Machine-learning estimates, not calculations

Compound	Symmetry	Case	Functional	Remark	Result
diamond cubic Si	Fd-3m	In_Si-Mn_i complex	ML-estimated HSE06	-	binding energy (positive if they attract) (between neutral defects) 1.54 eV
zinc-blende ZnTe	-	Sn_Zn-V_Zn complex	ML-estimated HSE06	-	complex binding energy for total charge -2 0.15 eV
wurtzite AlN	P63mc	substitutional Ge on the Al site in the first coordination shell of a single Mn atom replacing Al	ML-estimated HSE06	shallow levels aren't counted	ε(0/-2) above the valence band maximum 5.15 eV
InGaZnO4	P2/m	Cd_Zn-Na_i complex, an ordered alloy	ML-predicted HSE06	-	pair binding energy (Cd_Zn(0) + Na_i(+1) → Cd_Zn–Na_i(+1)) 0.08 eV
rhombohedral LaAlO3	R-3c	nearest-neighbour pair of the Mg-on-Al substitution and the Mn_La substitutional defect	ML-predicted HSE06	-	binding energy of the -2 complex 0.06 eV
diamond	-	+3 state of mobile interstitial Lu	estimated r2SCAN	-	migration barrier 2.79 eV
rutile GeO2	-	Te in interstitial configuration in charge state +6	ML-estimated r2SCAN	-	migration barrier 2.5 eV
zinc-blende GaAs	F-43m	vacancy of As next to interstitial Li	estimated HSE06	-	binding energy (attraction positive) for v_As(+1) + Li_i(+1) → v_As–Li_i(+2) 0.24 eV
hexagonal La2O3	-	first-neighbour pair formed by Sn substituting for La and the H_i defect	ML-predicted HSE06	-	binding energy at E_F = the conduction band's bottom 0.12 eV
zinc-blende CdTe	F-43m	interstitial fluorine beside a vacancy on the cadmium site	ML-HSE06	-	binding energy (positive if they attract) (between neutral defects) 0.59 eV
α-quartz SiO2	P3221	interstitial N next to interstitial N	ML-predicted HSE06	shallow levels aren't counted	transition level above valence band (0/-2) 5.56 eV
α-Al2O3	-	one Sr atom in place of a host Al atom paired with one Zr atom in place of a host Al atom at nearest-neighbour distance	ML-estimated HSE06	-	binding energy when E_F lies at the conduction band's bottom -0.02 eV
Hf0.5Zr0.5O2 in hafnia's polar orthorhombic form, with Hf and Zr in alternate (001) planes	-	Ba_Hf substitution paired with Y on the Zr site	ML-estimated HSE06	-	stabilization energy of the pair in Ba_Hf(+1) + Y_Zr(-1) → Ba_Hf–Y_Zr(0) 0.32 eV
bulk 2H-WSe2	-	fluorine atom occupying a selenium site paired with a V_Se vacancy	ML-predicted HSE06	shallow levels aren't counted	E(0/-1) − E_VBM 1.09 eV
β-Ga2O3	-	nearest-neighbour configuration of Fe substituting for Ga and one Be atom in an interstitial position	estimated HSE06	-	pair binding energy for a Fermi level at the conduction band's bottom 1.13 eV
monoclinic HfO2	-	Mo on Hf's site next to interstitial Li	estimated HSE06	shallow levels aren't counted	transition level above valence band (+1/0) 4.18 eV
bulk 2H-MoS2	-	lutetium in place of one molybdenum atom paired with interstitial fluorine	surrogate HSE06	-	neutral complex dissociation energy 0.38 eV
beta-Si3N4	P63/m	Fe_Si-Ga_Si complex	estimated HSE06	-	complex binding energy with E_F at mid-gap -0.59 eV
monoclinic ZrO2	P21/c	Mn substituting for Zr paired with Y in place of one Zr atom	estimated HSE06	-	binding energy (attraction positive) for Mn_Zr(+1) + Y_Zr(-1) → Mn_Zr–Y_Zr(0) 0.38 eV
2H-WS2	-	Na in place of one W atom beside C substituting for W	estimated HSE06	-	binding energy (positive if they attract) (C_W(0) + Na_W(-1) → C_W–Na_W(-1)) 1.65 eV
MgO	-	-2 state of Sn_Mg with a neighbouring V_Mg, rock-salt	ML-predicted r2SCAN	-	migration barrier 2.42 eV
bixbyite In2O3	Ia-3	substitutional Y on the In site adjacent to the Cl interstitial	surrogate HSE06	-	binding energy in the neutral charge state 0.26 eV
wurtzite ZnO	-	indium on the zinc site next to a N_i interstitial	ML-predicted HSE06	shallow levels aren't counted	transition level above valence band (+1/0) 1.07 eV
wurtzite BeO	-	nearest-neighbor pair of interstitial Fe and Ti substituting for Be	surrogate HSE06	shallow levels aren't counted	+5/+4 transition level relative to the CBM (downward) 8.81 eV
cubic GaSb	-	F_Sb-N_Sb complex	surrogate HSE06	shallow levels aren't counted	ε(0/-2) measured down from the conduction band edge 0.08 eV
wurtzite GaN	-	first-neighbour pair formed by one Na atom in an interstitial position and Cl occupying one N site	estimated HSE06	-	pair binding energy for a Fermi level at the valence band's top -0.86 eV
bixbyite Sc2O3	-	Te substituting for O next to Zr on the Sc site	surrogate HSE06	-	binding energy (positive if they attract) (Te_O(+4) + Zr_Sc(+1) → Te_O–Zr_Sc(+5)) -0.86 eV
rutile SnO2	P42/mnm	nearest-neighbor pair of a vacancy on the Sn site and a C atom occupying an O site	ML-HSE06	-	binding energy at E_F = the conduction band's bottom 4.58 eV
zinc-blende GaP	F-43m	single Cu interstitial and the H interstitial on neighbouring sites	ML-estimated HSE06	-	binding energy of the neutral pair 2.29 eV
4H-SiC	-	rhenium-on-carbon substitution complexed with a vanadium-on-silicon substitution	ML-predicted HSE06	-	binding energy (positive if they attract) (between neutral defects) 2.14 eV
C-type Y2O3	-	nearest-neighbor pair of a Mg_Y substitution and a silver atom occupying an yttrium site	surrogate HSE06	-	energy released by the reaction Ag_Y(-1) + Mg_Y(-1) → Ag_Y–Mg_Y(-2) 0.1 eV
cubic BN	-	iron interstitial beside substitutional selenium on the nitrogen sublattice	estimated HSE06	-	Fermi-level-dependent binding energy at the conduction band's bottom 1.61 eV